- Y5Cu2As [I4/mcm]: ML-r²SCAN elastic modulus c12 43 GPa
- Y3Sc12SbTe8 [P4/mmm]: ML-r2SCAN+rVV10 elastic modulus c12 52 GPa
- Zr9Sc8In13Au6 [I4/mmm]: ML-r²SCAN elastic modulus c12 73 GPa
- La3Y3Al2Pd2 [R3m]: ML-r²SCAN elastic modulus c12 41 GPa
- Bi24Ga7BO48 [Cm]: ML-r2SCAN+U elastic modulus c12 36 GPa
- Y3FeSiBi8S9 [Cmmm]: ML-r2SCAN+rVV10 elastic modulus c12 28 GPa
- CuMgSb [#194]: ML-r²SCAN elastic modulus c12 71 GPa
- Mn2GeSbRh4 [#99]: ML-r²SCAN elastic modulus c12 128 GPa
- W2Ag2Ni3Cr [#71]: ML-r²SCAN elastic modulus c12 145 GPa
- TaY3O7 [#2]: ML-r²SCAN elastic modulus c12 109 GPa
- Ir3FeV2 [#123]: ML-r²SCAN elastic modulus c12 134 GPa
- Au3Ta [#194]: ML-r²SCAN elastic modulus c12 152 GPa
- KAsO3 [#2]: ML-r²SCAN elastic modulus c12 19 GPa
- K3PO3Se [#11]: ML-r²SCAN elastic modulus c12 17 GPa
- Ru6Zn4CaBa [#191]: ML-r²SCAN elastic modulus c12 99 GPa
- Fe4In2Al5Ba6Si5 [#44]: ML-r²SCAN elastic modulus c12 28 GPa